Machine-learning estimates for known or invented materials (not calculations):

formula & symmetry & functional & result \\
\hline
MgZn$_{3}$Cu$_{3}$Pt$_{3}$Rh$_{2}$ & Cmmm & ML-DFT (r2SCAN) & localized surface plasmon resonance quality factor −ε$_{1}$/ε$_{2}$ at 633 nm 0.3 \\
ordered Sn$_{0.5}$Ge$_{0.5}$Se & R-3m & ML-r²SCAN+rVV10 & Poisson's ratio 0.24 \\